# Learned estimates of DFT results for materials that may not exist (not calculations)

We ran ML-r²SCAN on a crystalline Ru<sub>3</sub>Zr gate electrode on Al<sub>2</sub>O<sub>3</sub>, with 2 O/nm² at the interface (remark: a learned potential made the glass) and found that its work of adhesion W<sub>ad</sub> for rigid separation is 3.0 J/m².

We ran ML-r²SCAN on Co3Nb on amorphous HfO2 (remark: a learned potential made the glass) and found that its work of adhesion W<sub>ad</sub> for rigid separation is 2.6 J/m².

When a Cr<sub>3</sub>Rh gate electrode on HfO<sub>2</sub> is calculated with ML-r²SCAN (remark: a learned potential made the glass), the work of adhesion W<sub>ad</sub> for rigid separation is 2.8 J/m².

We ran ML-r²SCAN on a Ti<sub>3</sub>Cu gate electrode on SiO<sub>2</sub> (remark: a learned potential made the glass) and found that its work of adhesion W<sub>ad</sub> for rigid separation is 2.7 J/m².